Surrogate-model predictions for possibly hypothetical materials (not calculations):

We ran ML-r2SCAN+rVV10 on C14H18BrNO3S in #2 and found that its valence band DOS mass is 10.2 m0.
When Y14Zn3MoSe14O12 in Ibam is calculated with ML-r2SCAN, the valence band DOS mass is 3.42 m0.
When Ca2K2I3Br3 in #160 is calculated with ML-r2SCAN+rVV10, the valence band DOS mass is 3.70 m0.
We ran ML-r2SCAN on BiInTeO6 in P-31c and found that its valence band DOS mass is 0.84 m0.
When Sr2PuBr6 in C2/m is calculated with ML-r2SCAN+rVV10, the valence band DOS mass is 7.6 m0.
When C16H21NO2 in #4 is calculated with ML-r2SCAN+rVV10, the valence band DOS mass is 10.2 m0.
We ran ML-r2SCAN on BaAsF7 in #2 and found that its valence band DOS mass is 9.4 m0.
When Ca2TeS in #194 is calculated with ML-r2SCAN+rVV10, the valence band DOS mass is 1.00 m0.